ML estimates for possibly hypothetical materials (not calculations)

We ran ML-r2SCAN meta-GGA on TiMgSi (Pnma) (remark: without LO-TO splitting) and found that its maximum zone-center phonon frequency (no LO-TO splitting) is 399 cm⁻¹.

We ran ML-r2SCAN meta-GGA on Ta3Si (#223) (remark: without LO-TO splitting) and found that its maximum zone-center phonon frequency (no LO-TO splitting) is 267 cm⁻¹.

We ran ML-r2SCAN meta-GGA on AuSnTe3 (#123) (remark: without LO-TO splitting) and found that its maximum zone-center phonon frequency (no LO-TO splitting) is 150 cm⁻¹.

When Ba4MgTe5 (#139) is calculated with ML-r2SCAN+rVV10 (remark: without LO-TO splitting), the maximum zone-center phonon frequency (no LO-TO splitting) is 180 cm⁻¹.

We ran ML-r2SCAN meta-GGA on LaNbSi2O8 (#119) (remark: without LO-TO splitting) and found that its maximum zone-center phonon frequency (no LO-TO splitting) is 1011 cm⁻¹.

We ran ML-r2SCAN+rVV10 on LiCrP2S7 (#72) (remark: without LO-TO splitting) and found that its maximum zone-center phonon frequency (no LO-TO splitting) is 620 cm⁻¹.

We ran ML-r2SCAN+rVV10 on PdSe2S6 (#12) (remark: without LO-TO splitting) and found that its maximum zone-center phonon frequency (no LO-TO splitting) is 420 cm⁻¹.

We ran ML-r2SCAN meta-GGA on Ag3CuF7 (#8) (remark: without LO-TO splitting) and found that its maximum zone-center phonon frequency (no LO-TO splitting) is 469 cm⁻¹.

We ran ML-r2SCAN+U on hexagonal ScMnO3 (remark: without LO-TO splitting) and found that its maximum zone-center phonon frequency (no LO-TO splitting) is 734 cm⁻¹.

When Sm2Zn(SO4)2(SeO3)2 (P-1) is calculated with ML-r2SCAN meta-GGA (remark: without LO-TO splitting), the maximum zone-center phonon frequency (no LO-TO splitting) is 1187 cm⁻¹.

We ran ML-r2SCAN+U on Cd3Ti2MoO9 (#160) (remark: without LO-TO splitting) and found that its maximum zone-center phonon frequency (no LO-TO splitting) is 788 cm⁻¹.

When Be3AlV2O8 (#11) is calculated with ML-PBEsol+U (remark: without LO-TO splitting), the maximum zone-center phonon frequency (no LO-TO splitting) is 911 cm⁻¹.

When Zn7Sn16HgO32 (#10) is calculated with ML-r2SCAN meta-GGA (remark: without LO-TO splitting), the maximum zone-center phonon frequency (no LO-TO splitting) is 703 cm⁻¹.

We ran ML-r2SCAN+U+rVV10 on Fr8Mn2RuCl14 (#14) (remark: without LO-TO splitting) and found that its maximum zone-center phonon frequency (no LO-TO splitting) is 289 cm⁻¹.

We ran ML-r2SCANh on Ba3Ta2Al2O11 (#131) (remark: without LO-TO splitting) and found that its maximum zone-center phonon frequency (no LO-TO splitting) is 839 cm⁻¹.

We ran ML-r2SCAN meta-GGA on CuZn2WO6 (#14) (remark: without LO-TO splitting) and found that its maximum zone-center phonon frequency (no LO-TO splitting) is 833 cm⁻¹.

We ran ML-r2SCAN+rVV10 on Ca2Se3 (#36) (remark: without LO-TO splitting) and found that its maximum zone-center phonon frequency (no LO-TO splitting) is 243 cm⁻¹.

We ran ML-r2SCAN meta-GGA on NaHoSe2 (#166) (remark: without LO-TO splitting) and found that its maximum zone-center phonon frequency (no LO-TO splitting) is 194 cm⁻¹.

We ran ML-r2SCAN meta-GGA on MgV3InSn2O14 (#4) (remark: without LO-TO splitting) and found that its maximum zone-center phonon frequency (no LO-TO splitting) is 970 cm⁻¹.

We ran ML-r2SCAN meta-GGA on Rb3AsO4 (P-43n) (remark: without LO-TO splitting) and found that its maximum zone-center phonon frequency (no LO-TO splitting) is 803 cm⁻¹.

We ran ML-r2SCAN+rVV10 on Al3SbP2 (P-4m2) (remark: without LO-TO splitting) and found that its maximum zone-center phonon frequency (no LO-TO splitting) is 447 cm⁻¹.

We ran ML-r2SCAN meta-GGA on MgSiN2 (#33) (remark: without LO-TO splitting) and found that its maximum zone-center phonon frequency (no LO-TO splitting) is 957 cm⁻¹.

We ran ML-r2SCAN+U on K2CaCo(NO2)6 (#202) (remark: without LO-TO splitting) and found that its maximum zone-center phonon frequency (no LO-TO splitting) is 1437 cm⁻¹.

We ran ML-r2SCAN meta-GGA on Ba5N2S2 (#12) (remark: without LO-TO splitting) and found that its maximum zone-center phonon frequency (no LO-TO splitting) is 383 cm⁻¹.

When CsZnGaF6 (#74) is calculated with ML-r2SCAN meta-GGA (remark: without LO-TO splitting), the maximum zone-center phonon frequency (no LO-TO splitting) is 596 cm⁻¹.

We ran ML-r2SCANh on NaCa5CrGaN6 (P-1) (remark: without LO-TO splitting) and found that its maximum zone-center phonon frequency (no LO-TO splitting) is 779 cm⁻¹.

When SmEr3S6 (P21/m) is calculated with ML-r2SCAN meta-GGA (remark: without LO-TO splitting), the maximum zone-center phonon frequency (no LO-TO splitting) is 346 cm⁻¹.

When Li4UF8 (#62) is calculated with ML-r2SCAN+rVV10 (remark: without LO-TO splitting), the maximum zone-center phonon frequency (no LO-TO splitting) is 575 cm⁻¹.

When Sr2MnTiO6 (#225) is calculated with ML-r2SCAN+U (remark: without LO-TO splitting), the maximum zone-center phonon frequency (no LO-TO splitting) is 814 cm⁻¹.

We ran ML-r2SCAN meta-GGA on Rb2KSbF6 (#225) (remark: without LO-TO splitting) and found that its maximum zone-center phonon frequency (no LO-TO splitting) is 481 cm⁻¹.

We ran ML-PBE0 on KPtF5 (P21/c) (remark: without LO-TO splitting) and found that its maximum zone-center phonon frequency (no LO-TO splitting) is 653 cm⁻¹.

We ran ML-r2SCAN+U on TlCeMo2O8 (#164) (remark: without LO-TO splitting) and found that its maximum zone-center phonon frequency (no LO-TO splitting) is 965 cm⁻¹.